Machine-learning estimates, not calculations

With ML-estimated HSE06, we obtain for the Cu–W complex (Cu_i–W_Ti) in rutile titania a binding energy of the complex for Fermi level at the host's own trapped hole's level (energy released on pairing) of -0.06 eV.